# Surrogate-model predictions for materials that may not exist (not simulated directly)

| Formula | Symmetry | Functional | Static dielectric constant ε0 |
|---|---|---|---|
| BiMgSe2Br | Pnma | ML-r²SCAN+rVV10 and PBEsol+U | 26.6 |
| CaF4Pb | P4/mmm | ML-r²SCAN and r²SCAN+rVV10 | 14.7 |
| Ba2Np2O7 | Imma | ML-r²SCAN+U and HSE06 | 19.3 |
| O8PrRbS2 | P-1 | ML-DFT-r2SCAN | 7.7 |
| Er2I2O5Ra3 | I4/mmm | ML-r²SCANh | 16.5 |
| O3PuV | P-1 | ML-r²SCAN+U and HSE06 | 18.8 |
| Au3Bi4Nd3 | I-43d | ML-DFT-r2SCAN | 34.5 |
| Ca3O16Sr3Ta4 | C2 | ML-r²SCAN and HSE06 | 21.2 |
| Mg6O8Zr | Fm-3m | ML-DFT-r2SCAN | 11.7 |
| Ag2In2STe3 | C2 | ML-r²SCAN and r²SCAN+rVV10 | 12.0 |
| Ag2F4Mg | Cmmm | ML-r²SCAN and HSE06 | 6.15 |
| Ba3Lu2IrO9 | Immm | ML-r²SCAN, with PBEsol+U's ε∞ | 29.7 |
| Al2Ce5Li4Nb4O25 | P1 | ML-HSEsol | 34.1 |
| KBa3US6 | R-3c | ML-DFT-r2SCAN | 12.5 |
| BiDy3S6 | P-1 | ML-DFT-r2SCAN | 22.9 |
| B2O6Sr2V | R-3m | ML-r²SCAN and PBEsol+U | 10.7 |